Estimated by a model fitted to DFT

crystal & symmetry & case & functional & remark & result \\
\hline
monoclinic HfO2 & P21/c & O on Hf's site next to Zr on Hf's site & ML-HSE & - & association energy (($\mathrm{O_{Hf}}$-$\mathrm{Zr_{Hf}}$)$^{3-}$ formed from $\mathrm{O_{Hf}}^{3-}$ + $\mathrm{Zr_{Hf}}^{0}$, energy cost of separating the pair) 0.29 eV \\
4H-SiC & - & P–Se complex ($\mathrm{P_{C}}$–$\mathrm{Se_{C}}$) & estimated HSE & shallow levels aren't counted & transition level ε(2+/+) measured from the VBM 2.17 eV \\
Y$_3$Al$_5$O$_{12}$ & Ia$\bar{3}$d & interstitial C diffusion, garnet, neutral & surrogate r²SCAN & - & migration barrier 1.43 eV \\
zircon-type HfSiO$_4$ & - & Se–Si complex ($\mathrm{Se_{O}}$–$\mathrm{Si_{Hf}}$) & estimated HSE & - & association energy (($\mathrm{Se_{O}}$-$\mathrm{Si_{Hf}}$)$^{4+}$ formed from $\mathrm{Se_{O}}^{3+}$ + $\mathrm{Si_{Hf}}^{+}$, energy cost of separating the pair) 2.66 eV \\
ordered Hf$_{0.5}$Zr$_{0.5}$O$_2$ & Pc & B–N complex ($\mathrm{B_{Zr}}$–$\mathrm{N_{O}}$), compositionally ordered alloy & ML-predicted HSE & shallow levels aren't counted & transition level ε(6+/4+) measured down from the CBM 4.51 eV \\
alpha-Al2O3 & R-3c & interstitial C next to interstitial O & ML-predicted HSE & - & association energy (($\mathrm{C_{i}}$-$\mathrm{O_{i}}$)$^{+}$ formed from $\mathrm{C_{i}}^{+}$ + $\mathrm{O_{i}}^{0}$, energy cost of separating the pair) 1.47 eV \\
monoclinic ZrO$_2$ & P2$_1$/c & Al–Ga complex ($\mathrm{Al_{Zr}}$–$\mathrm{Ga_{O}}$) & ML-estimated HSE & - & association energy (($\mathrm{Al_{Zr}}$-$\mathrm{Ga_{O}}$)$^{0}$ formed from $\mathrm{Al_{Zr}}^{-}$ + $\mathrm{Ga_{O}}^{+}$, energy cost of separating the pair) 2 eV \\
wurtzite GaN & P63mc & As on Ga's site next to As on N's site & ML-HSE & - & association energy (($\mathrm{As_{Ga}}$-$\mathrm{As_{N}}$)$^{2+}$ formed from $\mathrm{As_{Ga}}^{2+}$ + $\mathrm{As_{N}}^{0}$, energy cost of separating the pair) 0.46 eV \\
YOF & R$\bar{3}$m & interstitial I diffusion, rhombohedral, +1 charge state & ML-predicted HSE & - & migration barrier 1.2 eV \\
alpha-quartz GeO$_2$ & P3$_1$21 & P–K complex ($\mathrm{P_{Ge}}$–$\mathrm{K_{i}}$) & estimated HSE & - & association energy (E$_F$ = E$_v$ + E$_g$/2, energy cost of separating the pair) -0.63 eV \\
diamond cubic Si & Fd-3m & interstitial Cr next to interstitial O & ML-estimated HSE & - & association energy (($\mathrm{Cr_{i}}$-$\mathrm{O_{i}}$)$^{+}$ formed from $\mathrm{Cr_{i}}^{+}$ + $\mathrm{O_{i}}^{0}$, energy cost of separating the pair) 0.53 eV \\
zinc blende GaAs & - & Sr–Y complex ($\mathrm{Sr_{Ga}}$–$\mathrm{Y_{Ga}}$) & ML-predicted HSE & - & association energy (p-type limit, E$_F$ = E$_v$, energy cost of separating the pair) 0.06 eV \\